## BaMn3(PO4)3 in P-1
ML-r2SCAN+U and PBEsol+U results
vibrational frequency with the highest IR intensity: 990 1/cm

## KSrPO4 in Pnma
ML-r2SCAN meta-GGA results
vibrational frequency with the highest IR intensity: 1004 1/cm

## ordered PbZr0.5Ti0.5O3 in R3m
ML-r2SCAN meta-GGA results
vibrational frequency with the highest IR intensity: 209 1/cm

## Sr3Ca6U2WO18 in P-1
ML-r2SCAN meta-GGA results
vibrational frequency with the highest IR intensity: 471 1/cm

## VMo2S4 in C2/m
ML-r2SCAN+U and HSE06 results
vibrational frequency with the highest IR intensity: 335 1/cm

## C4H10CaN2O5 in P-1
ML-r2SCAN meta-GGA results
vibrational frequency with the highest IR intensity: 3132 1/cm

## NaLaSi2O6 in P-1
ML-r2SCAN+U and HSE06 results
vibrational frequency with the highest IR intensity: 933 1/cm

## KMgN in P4/nmm
ML-r2SCAN+rVV10 and r2SCAN results
vibrational frequency with the highest IR intensity: 400 1/cm

## BaAgAuSnSe4 in C2
ML-r2SCAN+rVV10 and r2SCAN results
vibrational frequency with the highest IR intensity: 213 1/cm

## CsAsF6 in R-3
ML-r2SCAN meta-GGA results
vibrational frequency with the highest IR intensity: 685 1/cm

## TaOAt2 in C2/m
ML-r2SCAN+rVV10 and r2SCAN results
vibrational frequency with the highest IR intensity: 457 1/cm

## Ca9Be4Zn7Se14S6 in P-43m
ML-r2SCAN+rVV10 and r2SCAN results
vibrational frequency with the highest IR intensity: 442 1/cm

## Sc2B6Te3Se9 in R-3
ML-r2SCAN+rVV10 and r2SCAN results
vibrational frequency with the highest IR intensity: 729 1/cm

## Ba3GeSe4 in Pmn21
ML-r2SCAN+rVV10 and r2SCAN results
vibrational frequency with the highest IR intensity: 91 1/cm

## Sr4PdZr3O12 in P-1
ML-r2SCAN meta-GGA results
vibrational frequency with the highest IR intensity: 367 1/cm

## K2O3 in R-3c
ML-r2SCAN and PBEsol+U results
vibrational frequency with the highest IR intensity: 470 1/cm

## Sr2Sc2(B2O5)(BO3)2 in I-42m
ML-r2SCAN meta-GGA results
vibrational frequency with the highest IR intensity: 1276 1/cm

## Ba5CaMgTa2O12 in C2/m
ML-r2SCAN and HSE06 results
vibrational frequency with the highest IR intensity: 295 1/cm

## Sb2AsP3O15 in C2/c
ML-r2SCAN meta-GGA results
vibrational frequency with the highest IR intensity: 979 1/cm

## Ba2CuMoO6 in I4/mmm
ML-r2SCAN+U and HSE06 results
vibrational frequency with the highest IR intensity: 384 1/cm

## NiMnV2O7 in C2
ML-r2SCAN+U and HSE06 results
vibrational frequency with the highest IR intensity: 730 1/cm

## CuAsO3F in P-1
ML-r2SCAN and HSE06 results
vibrational frequency with the highest IR intensity: 798 1/cm

## Sr3MnTe4 in P-43m
ML-r2SCAN meta-GGA results
vibrational frequency with the highest IR intensity: 134 1/cm

## Sc2MnO4 in P21
ML-r2SCAN+U and HSE06 results
vibrational frequency with the highest IR intensity: 347 1/cm